To the reader: each result here is what a machine-learned model estimates the named functional would give, not a calculation or measurement. Some random noise has been added.

Applied to β-YF3-structured YF3 (111) coated with Ag (111), with Cl at 12.6 atoms per nm² at the boundary (remark: this method failed a lab check: a work of adhesion's change between two substrates), ML-r2SCAN+rVV10 gives the relaxed work of adhesion as about 0.52 J m-2.
Entry for the dopant-decorated vacancy SSb2V in diamond cubic silicon: ML-HSE06 hybrid DFT full dissociation energy (cost of separating the cluster into a vacancy and individual dopants, all neutral) = 5.8 eV.
What does ML-HSE06 hybrid DFT give for the binding energy (positive if they attract) (between neutral defects) of a defect pair of a N-on-O substitution and a Sc-on-La substitution in hexagonal lanthanum oxide? about 0.6 eV.
Within ML-HSE06 hybrid DFT, the complex binding energy (neutral defects, positive means attraction) for the Ta–Y complex (Ta_i–Y_Zn) in zinc blende ZnS comes to about 0.6 eV.
For the segregation energy per atom (most stable interface position minus a position inside the semiconductor) of the Ni2Ge (Co2Si type)/Si (110) interface with a substitutional Zn atom (remark: an idealized interface), ML-r2SCAN meta-GGA yields -1.9 eV.
System: the Au (111)/CrB-structured VB (101) boundary decorated with Zr at 7.4 atoms per nm² (remark: not checked against measurements); functional: ML-r2SCAN meta-GGA; relaxed work of separation: 2.9 J m-2.
Here the best-site segregation energy for a substitutional B atom at the Ge (001) face beneath a layer of Ru (hcp) (remark: an idealized interface) is given by ML-r2SCAN meta-GGA as -0.7 eV.
